Task: estimate the ML-r2SCAN+rVV10 shifted to the HSE06 gap result for Bi24 Rh1 S48 Sb7 (P1).
Answer: real part of the complex refractive index at 589 nm 3.80

Task: estimate the ML-HSE06 result for the point defect N_O in C8H12Br2O4 (P21/c) (remark: further charges may be stable).
Answer: transition level ε(0/-) measured down from the CBM 2.87 eV